Estimates, from a fitted model

Each compound, then its ML-estimated average atomic volume [Å³]
Pr2NiSn8: 25.2
Ge3TeH5N2OF [Pbca, #61]: 14.82
La7Te2Au2 [C2/m, #12]: 31.9
Li3Ni2BiO6: 9.82
Sr2P: 33.8
La2Ir2O7: 12.71
Li2ZnBr4H4O2: 17.56
B2Si2SO10: 10.80
SrLa2MoO6: 14.47
Er5Ni3Cu16P12: 14.21
H8PdC4Se2I2: 15.48
Y3PO7: 12.70
Sr3Be2Si3H2O12: 11.25
TmAsTe: 24.2
InAg6S4: 20.3
HfLu2NiO6: 11.73